Estimates for ideal, clean interfaces

formula, functional, remark, work of separation [J/m²]
Na3OCl(110)/rhombohedral LaAlO3(11-20) stack, ML-estimated r2SCAN+rVV10, -, 0.97
Cmcm NiB(111) on P-3m1 Ag2F(01-11), ML-estimated r2SCAN+rVV10, -, 1.75
Sr(111) bonded to Al-ended AlB2(0001) (aluminium diboride structure), ML-estimated r2SCAN+rVV10, "this method has passed no lab check, and failed one on pairs that react", 1.42
YbSi2(11-21)/GaP(110) stack, ML-estimated r2SCAN+rVV10, this method failed a lab check: work of separation, 1.21